# Machine-learning estimates for possibly hypothetical materials

Calculations on glassy scandium zirconium oxide (Zr/(Sc+Zr) = 0.38) with ML-r2SCAN (remark: a learned potential made the glass) yield a static dielectric constant of 22.